Approximate values: calculated results with some random noise added.

Estimated metastable (−/2−) double acceptor level above the valence band for a Hf–O defect pair (Hf$_{\mathrm{La}}$–O$_{\mathrm{i}}$) in A-type lanthana (approximate HSE06): 5.8 eV.
The approximate r2SCAN prediction for the metastable (2−/3−) triple acceptor level above the valence band of Hf-site W (W$_{\mathrm{Hf}}$) in ferroelectric orthorhombic hafnia is 4.5 eV.
As for a C–Ta defect pair (C$_{\mathrm{O}}$–Ta$_{\mathrm{Hf}}$) in ferroelectric orthorhombic hafnia, the metastable (0/−) acceptor level above the valence band with approximate r2SCAN comes out at 2.15 eV.
Approximate PBE0 puts the metastable (2+/+) double donor level above the valence band for O-site N (N$_{\mathrm{O}}$) in rhombohedral LAO (R$\bar{3}$c) at about 1.25 eV.
The short answer is that the approximate r2SCAN metastable (+/0) donor level above the valence band for Al on Ga's site next to C on O's site in β-Ga2O3 (C2/m) is 1.28 eV.
Method: approximate HSE06; property: metastable (0/−) acceptor level above the valence band; structure: Al on Ga's site next to interstitial O in beta-Ga2O3 (C2/m); value: about 4.07 eV.
For N on O's site next to a vacancy of O in cubic Sc2O3 (Ia-3) (remark: N_O–v_O(+6) may not be converged), the approximate HSE06 metastable (6+/5+) transition level above the valence band is about 0.47 eV.
[approximate r2SCAN] The metastable (2−/3−) triple acceptor level above the valence band for a missing Zr atom (v$_{\mathrm{Zr}}$) in monoclinic zirconium dioxide (remark: v_Zr can rearrange into a lower defect) is 1.19 eV.
Note that the approximate r2SCAN metastable (3+/2+) triple donor level above the valence band for a Sb–vacancy defect pair (Sb$_{\mathrm{Sn}}$–v$_{\mathrm{O}}$) in tetragonal rutile tin dioxide is about 0.14 eV.
